Estimates from a network trained on simulations for materials that may not exist (not first-principles results).

| formula | symmetry | case | theory | remark | transition level above valence band (+1/0) [eV] |
|---|---|---|---|---|---|
| Cu2CdGeTeSe3 | Cm | Pr on Cd's site | ML-r2SCAN+rVV10 with HSE06 band edges | further charges may be stable; 4f levels left out | 0.77 |
| monoclinic BAl2N3 | Cc | Al(i) | ML-r2SCAN with HSE06 band edges | further charges may be stable | 4.47 |
| ScInSeS | R3m | S on Sc's site | ML-r2SCAN with HSE06 band edges | further charges may be stable | 0.01 |
| tetragonal Be2SrN2 | I4/mcm | Ir(N) | ML-r2SCAN with HSE06 band edges | further charges may be stable | 1.50 |